Properties predicted by machine learning for known or invented materials (not simulated directly)

Crystal & Symmetry & Functional & CBM effective mass [m0] \\
\hline
orthorhombic Al$_2$K$_4$S$_5$ & Pna2$_1$, no. 33 & ML-r²SCAN+rVV10 & 0.38 \\
monoclinic C$_6$H$_{14}$W$_4$O$_4$S & C2/c, no. 15 & ML-r²SCAN+rVV10 & 4.9 \\